Surrogate-model predictions

Compound & Theory & Remark & Work of separation (WoS) [J m-2] \\
\hline
Fm-3m LaBi(100) on Aea2 Si2CN4(100) & ML-r2SCAN+rVV10 & this method failed a lab check: work of separation & 1 \\
trinickel silicide (110) [Pm-3m]/tantalum(100) [Im-3m] stack & ML-r2SCAN+rVV10 & - & 5.9 \\
iron palladium (101) [P4/mmm]/Y$_{2}$BiO$_{2}$(001) [I4/mmm] stack & ML-r2SCAN+rVV10 & - & 2.8 \\
titanium ditelluride (0001) [P-3m1]/vanadium aluminum carbide (0001) [P6$_{3}$/mmc] stack & ML-r2SCAN+rVV10 & - & 2.1 \\
hafnium diselenide (0001) [P-3m1]/rubidium hexachlorotellurate (111) [Fm-3m] stack & ML-r2SCAN+rVV10 & - & 0.2 \\
Fm-3m Au(110) on P6/mmm SrAg5(0001) & ML-r2SCAN+rVV10 & - & 2.4 \\
tantalum monoboride (111) [Cmcm]/tungsten disilicide (101) [I4/mmm] stack & ML-r2SCAN+rVV10 & - & 3.8 \\
palladium(111) [Fm-3m]/yttrium dititanate (110) [Fd-3m] stack & ML-r2SCAN+rVV10 & this method failed a lab check: work of separation & 1 \\